F2 has an ML-estimated elastic constant C13 of 4.29 GPa.